Learned estimates of DFT results for real and hypothetical materials (not calculations):

ML-r²SCAN run on MnAl in contact with HfO2 (remark: a learned potential made the glass; this method failed a lab check) finished: effective work function = 3.57 eV
an ML model of a learned potential run on amorphous Si19.9Al15.4Y1.5O59.4N3.8 finished: density = 2.63 g/cm³
ML-HSE run on (1 0 0)-oriented GaO3Yb surface in C2/c, No. 15, from the bulk band edges finished: ionization energy = 7.72 eV
ML-r²SCAN run on CLaSi2V2 in P4/mmm, No. 123 finished: plasma frequency = 2.88 eV
ML-r²SCAN run on Al2GaN3 in Cmc21, No. 36, Vac_Ga[0], Ga-rich finished: formation energy = 7.58 eV
ML-r2SCAN+D3 run on amorphous germanium-arsenic-tellurium-selenium (6 at.% Ge, 51 at.% As, 12 at.% Te and 31 at.% Se) (remark: a learned potential made the glass) finished: formation energy = 0.03 eV/atom
ML-r2SCAN+rVV10 run on Nb2O5(110) covered by Nb(110) (remark: this method failed a lab check) finished: work of separation = 2.45 J/m²
an ML model of the study of a defect (r2SCAN+rVV10, against HSE06's band edges) run on Al4AsSb3 in P-43m, No. 215, Co_Al (remark: further charges may be stable) finished: defect's formation energy in mid-gap, under the growth that favours it = 1.87 eV